Estimated by a model fitted to DFT

compound, space group, system, method, result
diamond cubic Si, Fd-3m, Te on Si's site next to Ti on Si's site, ML-estimated DFT-HSE06, E_bind (positive means attraction) for (Te(Si)-Ti(Si))⁰ formed from Te(Si)⁰ + Ti(Si)⁰ 0.7 eV
ceria (CeO2), Fm-3m, As on O's site next to Si on Ce's site, ML-estimated DFT-HSE06, E_bind (positive means attraction) for neutral defects 1.62 eV
anatase TiO2, I41/amd, Mn on Ti's site next to Mo on Ti's site, ML-estimated DFT-HSE06, E_bind (positive means attraction) for (Mn(Ti)-Mo(Ti))⁰ formed from Mn(Ti)⁻¹ + Mo(Ti)⁺¹ 0.17 eV
monoclinic zirconium dioxide, -, vacancy–scandium defect pair (V(Zr)–Sc(Zr)), surrogate DFT-HSE06, E_bind (positive means attraction) for neutral defects -0.2 eV
zinc-blende gallium(III) arsenide, -, zinc–phosphorus defect pair (Zn(Ga)–P(As)), ML-estimated DFT-HSE06, E_bind (positive means attraction) for Fermi level in the middle of the gap 0.06 eV
alpha-quartz SiO2, P3221, B on Si's site next to interstitial O, surrogate DFT-HSE06, E_bind (positive means attraction) for (B(Si)-Oᵢ)⁻¹ formed from B(Si)⁻¹ + Oᵢ⁰ 0.64 eV
3C-SiC, F-43m, Al on Si's site next to interstitial Li, ML-DFT-HSE06, E_bind (positive means attraction) for neutral defects 2.64 eV
cuprous oxide, "Pn-3m, #224", Re at the Cu position neighboring B at the Cu position, estimated DFT-HSE06, E_bind (positive means attraction) for Fermi level at the valence band maximum -1.45 eV
zinc-blende Si₀.₅Ge₀.₅, -, "oxygen–fluorine defect pair (Oᵢ–Fᵢ), ordered alloy phase", ML-predicted DFT-HSE06, E_bind (positive means attraction) for neutral defects 0.48 eV
β-silicon nitride, No. 176, lithium–lanthanum defect pair (Li(Si)–La(Si)), ML-DFT-HSE06, E_bind (positive means attraction) for Fermi level at the valence band maximum 2.17 eV
baddeleyite-type hafnia, -, defect pair of the vanadium interstitial and an oxygen vacancy, ML-DFT-HSE06, E_bind (positive means attraction) for Fermi level in the middle of the gap -0.14 eV
InGaZnO4, P2/m, "N on O's site next to Sr on In's site, an ordered alloy", ML-predicted DFT-HSE06, E_bind (positive means attraction) for Fermi level at the valence band maximum 1.47 eV